orthorhombic PdY2Ca [Cmcm, #63] by ML-r²SCAN => αs (opaque sample) 42 %
rhombohedral RuNi3La2 [R-3m, #166] by ML-r²SCAN => αs (opaque sample) 40 %
HfTa12Nb3Ni2 [Fd-3m] by ML-r²SCAN => αs (opaque sample) 34 %
orthorhombic Ga3RuHf4 [Pmm2, #25] by ML-r²SCAN => αs (opaque sample) 43 %
tetragonal AuCoTa2 [P4/mmm, #123] by ML-r²SCAN => αs (opaque sample) 39 %
monoclinic Zr2Ti6NiAs24Ir3 [C2/m, #12] by ML-r2SCAN+rVV10 => αs (opaque sample) 47 %
trigonal Bi10Co3Pu2Sr3 [P-3m1, #164] by ML-r2SCAN+rVV10 => αs (opaque sample) 43 %
rhombohedral ZrSe [R3m, #160] by ML-r²SCAN => αs (opaque sample) 51 %
monoclinic Pt5Ni5V2 [C2/m, #12] by ML-r²SCAN => αs (opaque sample) 29 %
monoclinic ZnAgCa2 [P21/m, #11] by ML-r²SCAN => αs (opaque sample) 26 %
orthorhombic Pd12Cu2ZnMn3Sc3 [Pmm2, #25] by ML-r²SCAN => αs (opaque sample) 42 %
hexagonal Au7Sc2As12 [P-6, #174] by ML-r²SCAN => αs (opaque sample) 43 %
hexagonal Zn6YSr2 [P6/mmm, #191] by ML-r²SCAN => αs (opaque sample) 29 %
Ta4NbFeIrAu2 [I-4] by ML-r²SCAN => αs (opaque sample) 40 %
rhombohedral AuRh2Pt9Sn12Sr6 [R-3m, #166] by ML-r²SCAN => αs (opaque sample) 39 %
CaLa5Y6 [C2/m] by ML-r²SCAN => αs (opaque sample) 37 %
tetragonal NbVGe3Ru2W [P4/mmm, #123] by ML-r²SCAN => αs (opaque sample) 42 %
orthorhombic Zn2Rh3Ni [Cmmm, #65] by ML-r²SCAN => αs (opaque sample) 34 %
rhombohedral Hf3TaSc2 [R-3m, #166] by ML-r²SCAN => αs (opaque sample) 42 %
tetragonal Sn4Rh3InLa2 [P-4m2, #115] by ML-r²SCAN => αs (opaque sample) 46 %
orthorhombic AgPd2Y3 [Cmmm, #65] by ML-r²SCAN => αs (opaque sample) 39 %
Mg7Al2 [P-31m] by ML-r²SCAN => αs (opaque sample) 11 %
tetragonal YZrBa [P4/nmm, #129] by ML-r²SCAN => αs (opaque sample) 41 %
orthorhombic In2GaTi4 [Cmcm, #63] by ML-r²SCAN => αs (opaque sample) 45 %
Zr4O [Pmmm] by ML-r²SCAN => αs (opaque sample) 42 %
rhombohedral CuZn2Au4Ba [R-3m, #166] by ML-r²SCAN => αs (opaque sample) 31 %
orthorhombic GaCuTa2 [Amm2, #38] by ML-r²SCAN => αs (opaque sample) 45 %
NbMgNiGa [Pmmm] by ML-r²SCAN => αs (opaque sample) 45 %
RuAu4 [P4/mmm] by ML-r²SCAN => αs (opaque sample) 28 %
monoclinic Ir4FeTa [C2/m, #12] by ML-r²SCAN => αs (opaque sample) 34 %
trigonal AlRh3Ti2 [P-3m1, #164] by ML-r²SCAN => αs (opaque sample) 48 %
Nb3ZnPd [P21/m] by ML-r²SCAN => αs (opaque sample) 35 %